Output of a DFT surrogate for real and hypothetical materials

According to ML-r2SCAN, RbNaV2O6 (No. 46) (at 300 K) has a lattice thermal conductivity κ_pure of isotopically pure material of 1.53 W/(m·K).
According to ML-r2SCAN+U, Lu2Zn2FeRuO8 (No. 91) (at 300 K) has a lattice thermal conductivity κ_pure of isotopically pure material of 8.8 W/(m·K).
At the ML-r2SCAN level, B2WO6 (No. 136) shows a directionally averaged lattice thermal conductivity κl at 300 K for a monoisotopic composition (Peierls–Boltzmann equation, r2SCAN) of 8.8 W/(m·K).
According to ML-r2SCAN, CaCdO2 (No. 166) has a directionally averaged lattice thermal conductivity κl at 300 K for a monoisotopic composition (Peierls–Boltzmann equation, r2SCAN) of 9.3 W/(m·K).